Estimated by a model fitted to DFT

## β-Si3N4, Fe on Si's site next to Ti on Si's site
ML-estimated HSE06 results
remark: shallow levels aren't counted
+1/0 level relative to the VBM: 0.24 eV

## w-AlN, Zn on Al's site next to Zr on Al's site
ML-predicted HSE06 results
binding energy evaluated at the conduction band's bottom: -0.17 eV

## h-BN, complex formed by a substitutional Li impurity at the B site and an interstitial vanadium atom
ML-estimated HSE06 results
binding energy (energy released on pairing) for (Li(B)–vanadium(i))[2+] from Li(B)[0] + vanadium(i)[2+]: 3.03 eV

## hexagonal La2O3 (space group P-3m1), Lu substituting for La next to Na in place of one La atom
surrogate HSE06 results
remark: shallow levels aren't counted
0/-2 ionization level above the VBM: 1.21 eV

## Sc2O3, As in interstitial configuration carrying total charge +1, bixbyite
ML-predicted r2SCAN results
diffusion barrier: 1.28 eV

## silicon, complex of Cu at a Si site and Zn substituting for Si
ML-HSE06 results
remark: shallow levels aren't counted
transition level below conduction band (-1/-2): 0.16 eV

## diamond-cubic Ge, As-on-Ge substitution as a nearest neighbour of Y at a site normally held by Ge
ML-predicted HSE06 results
binding energy with the Fermi level at the valence band's top: 0.8 eV

## monoclinic HfO2, W on Hf's site next to interstitial Cu
ML-HSE06 results
defect-pair binding energy for W_Hf(0) + Cu_i(+1) → W_Hf–Cu_i(+1): 0.39 eV

## diamond (C), interstitial H immediately neighbouring Au occupying one C site
surrogate HSE06 results
charge-conserving binding energy for Au_C(-1) + H_i(0) → Au_C–H_i(-1): 2.89 eV

## zinc-blende CdTe (space group F-43m), one H atom in an interstitial position adjacent to Ca on the Cd sublattice
ML-predicted HSE06 results
remark: shallow levels aren't counted
transition level above valence band (+1/-1): 1.38 eV

## alpha-Al2O3 (space group R-3c), lithium substituting for aluminum paired with an extra, interstitial chromium atom
ML-estimated HSE06 results
remark: shallow levels aren't counted
+1/0 level relative to the VBM: 2.54 eV

## alpha-quartz SiO2, H_i defect immediately neighbouring an extra K atom between lattice sites
ML-estimated HSE06 results
remark: shallow levels aren't counted
position of the +2/0 level above the VBM: 3.71 eV

## Hf0.5Zr0.5O2 in hafnia's polar orthorhombic form, with Hf and Zr in alternate (001) planes, interstitial O atom with the Mg-on-Hf substitution as its nearest neighbour
ML-estimated HSE06 results
defect-pair binding energy for Mg_Hf(-2) + O_i(-2) → Mg_Hf–O_i(-4): -0.12 eV

## wurtzite ZnO (space group P63mc), extra Zn atom between lattice sites adjacent to one C atom in place of a host O atom
ML-estimated HSE06 results
binding energy of the complex formed via C_O(-1) + Zn_i(+2) → C_O–Zn_i(+1): 2.03 eV

## anatase TiO2, single La atom replacing Ti immediately neighbouring a single Li atom replacing Ti
ML-estimated HSE06 results
remark: shallow levels aren't counted
distance of the -1/-2 level below the conduction band: 2.18 eV

## 2H-MoS2, Sr substituting for Mo paired with one F atom in place of a host S atom at nearest-neighbour distance
ML-predicted HSE06 results
neutral-state association energy: 2.24 eV

## ZB GaAs, substitutional copper on the gallium sublattice next to lithium in place of one gallium atom
ML-estimated HSE06 results
binding energy (positive if they attract) (Cu_Ga(0) + Li_Ga(-1) → Cu_Ga–Li_Ga(-1)): 0.33 eV

## monoclinic ZrO2 (space group P21/c), 1NN complex of La occupying one Zr site with one Co atom in an interstitial position
ML-estimated HSE06 results
binding energy evaluated at the conduction band's bottom: 0.21 eV

## wurtzite GaN (space group P63mc), Br in place of one N atom paired with Fe substituting for Ga
estimated HSE06 results
binding energy with pair and constituents neutral: 1.56 eV

## tetragonal SrTiO3, Fe on Ti's site next to interstitial N
estimated HSE06 results
remark: shallow levels aren't counted
position of the +2/+1 level above the VBM: 0.78 eV

## orthorhombic Si2N2O, Cd on Si's site next to a vacancy of O
ML-estimated HSE06 results
binding energy (Fermi level at the conduction band's bottom): 0.28 eV

## MgO, La_Mg-V_Mg pair with charge -1, rock-salt
surrogate r2SCAN results
activation energy for migration: 3.11 eV

## InGaAs2, interstitially diffusing Si with charge 0, ordered zinc-blende
ML-predicted r2SCAN results
migration enthalpy: 0.64 eV

## β-Ga2O3, lithium atom occupying a gallium site beside a boron atom occupying a gallium site
surrogate HSE06 results
remark: shallow levels aren't counted
ε(+2/+1) above the valence band maximum: 0.55 eV